Machine-learning estimates, not calculations

formula & theory & remark & work of separation [J/m²] \\
\hline
Pd16S7 (110) (I-43m) grown on InTe (110) (Fm-3m) & surrogate r²SCAN+rVV10 & - & 1.88 \\
Pm-3m Ni3Ge(111) on Im-3m Nb(110) & surrogate r²SCAN+rVV10 & - & 4.35 \\
ThN (111) (Fm-3m) grown on AlSb (100) (F-43m) & surrogate r²SCAN+rVV10 & this method failed a lab check: work of separation & 2.2 \\
Ta2Se3 (10-1) (P2_1/m) grown on LiZnP (110) (F-43m) & surrogate r²SCAN+rVV10 & this method failed a lab check: work of separation & 0.42 \\
I4/mmm Ba2ZrS4(001) on Fm-3m Cs2SnCl6(100) & surrogate r²SCAN+rVV10 & - & 0.22 \\
BaNb4O6 (001) (P4/mmm) grown on Sr4As2O (001) (I4/mmm) & surrogate r²SCAN+rVV10 & this method failed a lab check: work of separation & 1.63 \\
CdS (11-20) (P6_3mc) grown on HgCdO2 (100) (C2/m) & surrogate r²SCAN+rVV10 & - & 0.56 \\
Ta2N (10-10) (P-31m) grown on Cs2PtC2 (11-20) (P-3m1) & surrogate r²SCAN+rVV10 & this method failed a lab check: work of separation & 1.59 \\
Ag (110) (Fm-3m) grown on CaMg2Sb2 (0001) (P-3m1) & surrogate r²SCAN+rVV10 & this method failed a lab check: work of separation & 1.46 \\
V3Sn (100) (Pm-3n) grown on MoB (001) (I4_1/amd) & surrogate r²SCAN+rVV10 & - & 4.08 \\
LaZn5 (10-10) (P6/mmm) grown on Ti3SiC2 (0001) (P6_3/mmc) & surrogate r²SCAN+rVV10 & - & 3.47 \\
Ga2O3 (01-12) (R-3c) grown on SeO2 (100) (P4_2/mbc) & surrogate r²SCAN+rVV10 & - & 0.53 \\
CdBr2 (0001) (P6_3mc) grown on ZrSe2 (0001) (P-3m1) & surrogate r²SCAN+rVV10 & - & 0.24 \\
ZrS (001) (P4/nmm) grown on AlN (10-10) (P6_3mc) & surrogate r²SCAN+rVV10 & this method failed a lab check: work of separation & 0.75 \\
TmTl (110) (Pm-3m) grown on LuIr2 (111) (Fd-3m) & surrogate r²SCAN+rVV10 & - & 3.45 \\
Ru(0001) on SrVO3(110) (cubic perovskite structure) & surrogate r²SCAN+rVV10 & this method has passed no lab check, and failed one on pairs that react & 1.57 \\
W (110) (Im-3m) grown on LiTl (110) (Pm-3m) & surrogate r²SCAN+rVV10 & - & 2.49 \\
HfIr3 (111) (Pm-3m) grown on Ti3AlC2 (0001) (P6_3/mmc) & surrogate r²SCAN+rVV10 & - & 5.64 \\
Ni3C (10-14) (R-3c) grown on RuTe2 (100) (Pa-3) & surrogate r²SCAN+rVV10 & this method failed a lab check: work of separation & 2.34 \\
P42/mnm MgF2(101) on P63mc BeO(0001)A & surrogate r²SCAN+rVV10 & - & 1.96 \\
P6/mmm BaAg5(0001) on P6/mmm HfB2(0001) & surrogate r²SCAN+rVV10 & - & 3.36 \\
Cmce Ga(001) on P21/c As2S3(010) & surrogate r²SCAN+rVV10 & this method failed a lab check: work of separation & 0.39 \\
Tl (0001) coating on C49-type HfSi2 (101) & surrogate r²SCAN+rVV10 & this method has passed no lab check, and failed one on pairs that react & 1.31 \\
P-6m2 WN(0001) on Fm-3m K2Pt(111) & surrogate r²SCAN+rVV10 & this method failed a lab check: work of separation & 1.47 \\